Values estimated by a neural network for possibly hypothetical materials

Formula; Theory; Remark; Formation energy per atom [eV per atom]
glassy IGZO (Zn:In:Ga = 48:42:10); ML-r2SCAN+rVV10; a learned potential made the glass; -1.7
glassy lanthanum hafnium tantalum oxide (La0.49Hf0.33Ta0.18O1.845); ML-r2SCAN+rVV10; a learned potential made the glass; -3.7
glassy Si-P-B-O (cation ratio Si:P:B = 86:9:5); ML-r2SCAN+rVV10; a learned potential made the glass; -2.9
amorphous Zn41In34Hf15Sn10 oxide; ML-r2SCAN+rVV10; a learned potential made the glass; -2.0
melt-quenched amorphous Co-B-C (28 at.% B and 8 at.% C, balance Co); ML-DFT (r2SCAN); a learned potential made the glass; 0.1
amorphous Fe46B36Te18 oxide; ML-r2SCAN+rVV10; a learned potential made the glass; -2.1
glassy P-As-Si-Al (35 at.% As, 15 at.% Si and 11 at.% Al, balance P); ML-r2SCAN+rVV10; a learned potential made the glass; -0.2
amorphous Hf60Pb29Bi11 oxide; ML-r2SCAN+rVV10; a learned potential made the glass; -2.9
amorphous Ni83Sn12Ti5 oxide; ML-r2SCAN+rVV10; a learned potential made the glass; -1.6
glassy Ge-Te-As (38 at.% Te and 10 at.% As, balance Ge); ML-r2SCAN+rVV10; a learned potential made the glass; 0.1
amorphous Nb74Ti14La12 oxide; ML-r2SCAN+rVV10; a learned potential made the glass; -3.0
amorphous Si43Te57; ML-r2SCAN+rVV10; a learned potential made the glass; 0.0
glassy Al-Ba-Zr-Ta-O (cation ratio Al:Ba:Zr:Ta = 79:12:5:4); ML-r2SCAN+rVV10; a learned potential made the glass; -3.3
glassy Sb-S-Te (33 at.% S and 29 at.% Te, balance Sb); ML-r2SCAN+rVV10; a learned potential made the glass; -0.1
glassy lanthanum hafnium phosphorus aluminum oxide (La0.36Hf0.31P0.2Al0.13O1.855); ML-r2SCAN+rVV10; a learned potential made the glass; -3.5
glassy Lu31.4La12.2O38.3N18; ML-r2SCAN+rVV10; a learned potential made the glass; -2.9